Machine-learning estimates, not calculations

crystal & symmetry & system & method & remark & result \\
\hline
SiC & P63mc & Ti substituting C and migrating via a C vacancy carrying total charge +1, 4H & ML-r2SCAN & - & migration enthalpy 5.54 eV \\
θ-Al2O3 & - & F_O-Fe_Al complex & ML-predicted HSE06 & - & binding energy (positive if they attract) (Fermi level at mid-gap) 0.44 eV \\
monoclinic HfO2 & - & Y_Hf-K_i pair & estimated HSE06 & shallow levels aren't counted & transition level for +1/0 relative to the VBM 0.3 eV \\
wurtzite GaN & P63mc & V_N-C_i pair & surrogate HSE06 & - & binding energy (positive if they attract) (v_N(+1) + C_i(0) → v_N–C_i(+1)) 2.03 eV \\